Machine-learning estimates, not calculations

orthorhombic FeSe2(101) covered by cubic ZnFe2O4(100)
functional: ML-predicted r2SCAN+rVV10
separation work: 1.64 J m-2

cubic PtP2(110) covered by orthorhombic LaScO3(001)
functional: ML-predicted r2SCAN+rVV10
separation work: 1.48 J m-2

rhombohedral AgInO2(11-20) covered by trigonal MgBr2(0001)
functional: ML-predicted r2SCAN+rVV10
separation work: 0.32 J m-2

orthorhombic Ru2Si(001) covered by tetragonal Hf3Ge(110)
functional: ML-predicted r2SCAN+rVV10
separation work: 5.23 J m-2

P63/mmc Tb(10-10) on R-3c Zr3O(10-11)
functional: ML-predicted r2SCAN+rVV10
separation work: 3.06 J m-2

Fm-3m Ir(111) on Cmcm BaZnOS(010)
functional: ML-predicted r2SCAN+rVV10
remark: this method failed a lab check: work of separation
separation work: 1.42 J m-2

tetragonal Si3Ge(110) [diamond structure (100)] covered by cubic KMgF3(100)
functional: ML-predicted r2SCAN+rVV10
separation work: 0.52 J m-2

MoSi2-type OsAl2(001) covered by cubic V3Sb(100)
functional: ML-predicted r2SCAN+rVV10
remark: this method failed a lab check: work of separation
separation work: 3.27 J m-2